Estimates from a network trained on simulations (not calculations):

compound & symmetry & case & method & remark & result \\
\hline
orthorhombic GaHo$_{3}$S$_{6}$ & #36 & (010)-oriented surface & an ML model of the study of adsorption in HSE06 (starting from r2SCAN's structures) & - & hybrid-DFT (HSE06) adsorption energy for *H 0.7 eV \\
trigonal AlCNTh & #156 & - & ML-r2SCAN & - & shear modulus of elasticity 67 GPa \\
orthorhombic S$_{4}$Sc$_{4}$Se & #20 & - & ML-r2SCAN & - & plasma frequency 3.3 eV \\
Pnma GeS(100) on Pm-3m Ni3Si(100), fit 2 & - & - & ML-r2SCAN+rVV10 & this method failed a lab check & interfacial work of separation 2.8 J/m² \\
SrLaON & R3m & (0001) surface, from the bulk band edges & ML-HSE06 & - & valence band maximum below the vacuum level 3.8 eV \\
orthorhombic Fe$_{2}$O$_{3}$ & #60 & (111)-oriented surface & ML-r2SCAN & - & valence band maximum below the vacuum level 6.1 eV \\
WRe4Zn4 & I4/mmm & - & ML-r2SCAN, quasi-harmonic to first order & - & mean linear thermal expansion coefficient at 300 K from r2SCAN 8 10⁻⁶/K \\
cubic Li$_{2}$S(111) grown on orthorhombic PtF$_{4}$(100) & - & - & ML-r2SCAN+rVV10 with HSE06 band edges & - & ΔE$_{v}$ (film relative to the substrate) 1.1 eV \\
triclinic Ag$_{6}$CaNi$_{12}$ & #1 & - & ML-HSE06 & - & predicted E$_{gap}$ 0.0 eV \\
a-Ca$_{24.4}$In$_{12.6}$Ge$_{6.5}$O$_{56.4}$ & - & - & ML-r2SCAN+rVV10 & a learned potential made the glass & formation energy -2.5 eV per atom \\
orthorhombic In$_{2}$KSe$_{3}$TeTl & #49 & - & ML-r2SCAN+rVV10 & without LO-TO splitting & highest optical phonon frequency at Γ 225 1/cm \\
a-In$_{31.6}$Ga$_{6.8}$Al$_{1.6}$O$_{60}$ & - & - & ML-r2SCAN+rVV10 & a learned potential made the glass & formation energy -1.9 eV per atom \\
rhombohedral CoMg$_{3}$O$_{4}$ & #166 & - & ML-r2SCAN+U and HSE06 & - & ε$_{s}$ 10 \\
orthorhombic GaMgO$_{4}$V & #74 & - & ML-r2SCAN+U & without LO-TO splitting & highest optical phonon frequency at Γ 698 1/cm \\
hexagonal C$_{2}$Hf$_{2}$PSbV$_{2}$ & #187 & - & ML-PBEsol & - & bulk elastic modulus 187 GPa \\
ZrS2 & P-3m1 & interstitial H & ML-r2SCAN+rVV10 with HSE06 band edges & further charges may be stable & E(+1/0) - E$_{VBM}$ 1.7 eV \\
tetragonal Ca$_{2}$CrP$_{3}$Pt$_{7}$ & #119 & - & ML-r2SCAN & - & plasma frequency 2.4 eV \\
Zr3C2N & Immm & - & ML-r2SCAN & - & shear modulus of elasticity 183 GPa \\
Ga$_{5}$Lu$_{3}$O$_{12}$ garnet & - & Sm-for-Lu substitution (SmLu), in the growth regime where the defect forms most readily & ML-r2SCAN with HSE06 band edges & further charges may be stable & defect formation energy E^f for a mid-gap Fermi level 0.1 eV \\
orthorhombic Ga$_{3}$Lu$_{3}$O$_{10}$Zn & #59 & - & ML-HSE06 & - & high-frequency relative permittivity 3.7 \\
monoclinic C$_{10}$N$_{4}$Na$_{12}$O$_{4}$Pb & #14 & (010)-oriented surface, from the bulk band edges & ML-r2SCAN+rVV10 & - & valence band maximum below the vacuum level 4.0 eV \\
tetragonal HfNb$_{2}$V & #123 & - & ML-r2SCAN & - & ΔE$_{f}$ 0.1 eV per atom \\
tetragonal AsBeOY & #129 & - & ML-r2SCAN & - & ε$_{s}$ 19 \\
triclinic C$_{17}$H$_{14}$CuN$_{3}$S & #2 & - & ML-r2SCAN+rVV10 & - & m$_{e}$* 6 m0 \\